Approximate values from a learned model for materials that may not exist:

Calculations on a vacant copper site (Va_{Cu}) in hexagonal SnCuCe3S7 in P6_3, No. 173 with ML-r2SCAN with HSE06 band edges (remark: further charges may be stable) yield a transition level above valence band (0/-1) of 0.6 eV. With ML-r2SCAN+rVV10 with HSE06 band edges, we obtain for interstitial hydrogen (H_{i}) in monoclinic NbS3 in P2_1/c, No. 14 (remark: further charges may be stable) a transition level above valence band (0/-1) of 0.7 eV. Calculations on a vacant arsenic site (Va_{As}) in monoclinic BAl2As3 in Cc, No. 9 with ML-r2SCAN with HSE06 band edges (remark: further charges may be stable) yield a transition level above valence band (0/-1) of 1.1 eV. With ML-DFT-HSE06, we obtain for titanium-site aluminum (Al_{Ti}) in orthorhombic Sn7Ti3O20 in Cmmm, No. 65 (remark: further charges may be stable) a transition level above valence band (0/-1) of 0.5 eV. With ML-DFT-HSE06, we obtain for Cl on O's site in BaSr2O3 in P-3m1 (remark: further charges may be stable) a transition level above valence band (0/-1) of 4.5 eV. Calculations on In on Sn's site in SnNb2O6 in C2/c with ML-DFT-HSE06 (remark: further charges may be stable) yield a transition level above valence band (0/-1) of 1.3 eV. Calculations on Si on O's site in Y4Hf3O12 in P-1 with ML-DFT-HSE06 (remark: further charges may be stable) yield a transition level above valence band (0/-1) of 4.0 eV. With ML-r2SCAN+rVV10 with HSE06 band edges, we obtain for Sb on Se's site in Sr6SeS5 in C2/m (remark: further charges may be stable) a transition level above valence band (0/-1) of 1.7 eV.